1. amorphous Bi43Ta27Sb24Pb6 oxide: ML-r2SCAN with HSE06's shift (remark: a learned potential made the glass; this method failed a lab check) predicted Tauc band gap 3.82 eV
2. Si₀.₇Ba₀.₂₅Al₀.₀₅O₁.₂₁₂N₀.₃₄₂ glass: ML-r2SCAN with HSE06's shift (remark: a learned potential made the glass; this method failed a lab check) predicted Tauc band gap 5.26 eV
3. 87.5HfO₂·4.2B₂O₃·8.3SiO₂ glass: ML-r2SCAN with HSE06's shift (remark: a learned potential made the glass; this method failed a lab check) predicted Tauc band gap 5.59 eV
4. W₅₃Si₁₁Se₃₆ glass: ML-r2SCAN with HSE06's shift (remark: a learned potential made the glass; this method failed a lab check) predicted Tauc band gap 2.19 eV
5. amorphous Sb17Al15Se68: ML-r2SCAN with HSE06's shift (remark: a learned potential made the glass; this method failed a lab check) predicted Tauc band gap 1.43 eV
6. 80.2TeO₂·10.2Al₂O₃·9.6Nb₂O₅ glass: ML-r2SCAN with HSE06's shift (remark: a learned potential made the glass; this method failed a lab check) predicted Tauc band gap 3.69 eV
7. amorphous Nb41Na27Sn23P9 oxide: ML-r2SCAN with HSE06's shift (remark: a learned potential made the glass; this method failed a lab check) predicted Tauc band gap 4.30 eV
8. Nb₂₃Sb₄Te₅₉S₁₄ glass: ML-r2SCAN with HSE06's shift (remark: a learned potential made the glass; this method failed a lab check) predicted Tauc band gap 0.96 eV
9. 91.9SiO₂·8.1La₂O₃ glass: ML-r2SCAN with HSE06's shift (remark: a learned potential made the glass; this method failed a lab check) predicted Tauc band gap 6.61 eV
10. Ge₁₅Sb₁₉Te₆₆ glass: ML-r2SCAN with HSE06's shift (remark: a learned potential made the glass; this method failed a lab check) predicted Tauc band gap 0.56 eV
11. B₀.₅Al₀.₄Si₀.₁O₀.₈₅₇N₀.₄₆₂ glass: ML-r2SCAN with HSE06's shift (remark: a learned potential made the glass; this method failed a lab check) predicted Tauc band gap 5.24 eV
12. Si₀.₇Y₀.₃O₁.₁₄₇N₀.₄₆₉ glass: ML-r2SCAN with HSE06's shift (remark: a learned potential made the glass; this method failed a lab check) predicted Tauc band gap 5.01 eV
13. amorphous Ni50Bi50 oxide: ML-r2SCAN with HSE06's shift (remark: a learned potential made the glass; this method failed a lab check) predicted Tauc band gap 3.12 eV
14. 23.6Li₂O·44.3SiO₂·19.3Al₂O₃·12.9TeO₂ glass: ML-r2SCAN with HSE06's shift (remark: a learned potential made the glass; this method failed a lab check) predicted Tauc band gap 5.01 eV
15. La₅₄Sb₁₆S₃₀ glass: ML-r2SCAN with HSE06's shift (remark: a learned potential made the glass; this method failed a lab check) predicted Tauc band gap 2.15 eV
16. Si₀.₉₄B₀.₀₄La₀.₀₂O₁.₀₄₇N₀.₆₁₅ glass: ML-r2SCAN with HSE06's shift (remark: a learned potential made the glass; this method failed a lab check) predicted Tauc band gap 5.28 eV
17. 64.6SiO₂·31.2ZnO·4.2B₂O₃ glass: ML-r2SCAN with HSE06's shift (remark: a learned potential made the glass; this method failed a lab check) predicted Tauc band gap 4.80 eV
18. amorphous Sb21Ti38S41: ML-r2SCAN with HSE06's shift (remark: a learned potential made the glass; this method failed a lab check) predicted Tauc band gap 1.75 eV
19. amorphous Fe54La46 oxide: ML-r2SCAN with HSE06's shift (remark: a learned potential made the glass; this method failed a lab check) predicted Tauc band gap 4.29 eV
20. amorphous Al57Si18Hf17Mo8 oxide: ML-r2SCAN with HSE06's shift (remark: a learned potential made the glass; this method failed a lab check) predicted Tauc band gap 4.32 eV
21. amorphous Ge37Sb21In11Se31: ML-r2SCAN with HSE06's shift (remark: a learned potential made the glass; this method failed a lab check) predicted Tauc band gap 0.33 eV
22. Sn₂₇As₅S₆₈ glass: ML-r2SCAN with HSE06's shift (remark: a learned potential made the glass; this method failed a lab check) predicted Tauc band gap 1.44 eV
23. Si₀.₅₉Zr₀.₄₁O₀.₃₉₆N₁.₀₇ glass: ML-r2SCAN with HSE06's shift (remark: a learned potential made the glass; this method failed a lab check) predicted Tauc band gap 3.37 eV
24. 53SrO·47WO₃ glass: ML-r2SCAN with HSE06's shift (remark: a learned potential made the glass; this method failed a lab check) predicted Tauc band gap 4.75 eV
25. Hf₀.₆₄Al₀.₂₉Sc₀.₀₇O₀.₇₂₈N₀.₇₂₈ glass: ML-r2SCAN with HSE06's shift (remark: a learned potential made the glass; this method failed a lab check) predicted Tauc band gap 3.45 eV
26. 66.7Al₂O₃·33.3TiO₂ glass: ML-r2SCAN with HSE06's shift (remark: a learned potential made the glass; this method failed a lab check) predicted Tauc band gap 4.35 eV
27. 39Al₂O₃·23.6La₂O₃·37.4HfO₂ glass: ML-r2SCAN with HSE06's shift (remark: a learned potential made the glass; this method failed a lab check) predicted Tauc band gap 5.82 eV
28. 48.6Ta₂O₅·38.3Bi₂O₃·13.1TiO₂ glass: ML-r2SCAN with HSE06's shift (remark: a learned potential made the glass; this method failed a lab check) predicted Tauc band gap 4.04 eV
29. (TiO₂)₀.₇₂(HfO₂)₀.₂₈ glass: ML-r2SCAN with HSE06's shift (remark: a learned potential made the glass; this method failed a lab check) predicted Tauc band gap 4.10 eV
30. amorphous Mg35As7Te53S5: ML-r2SCAN with HSE06's shift (remark: a learned potential made the glass; this method failed a lab check) predicted Tauc band gap 1.59 eV
31. 74.7HfO₂·17.9ZrO₂·5.3La₂O₃·2.1TiO₂ glass: ML-r2SCAN with HSE06's shift (remark: a learned potential made the glass; this method failed a lab check) predicted Tauc band gap 5.01 eV
32. amorphous Ge12Sb8Te47Se33: ML-r2SCAN with HSE06's shift (remark: a learned potential made the glass; this method failed a lab check) predicted Tauc band gap 0.85 eV